Surrogate-model predictions

| compound | theory | separation work [J/m^2] |
|---|---|---|
| orthorhombic perovskite BaTiO3 (010)/orthorhombic Sb2S3 (100) | ML-estimated r2SCAN+rVV10 | 0.56 |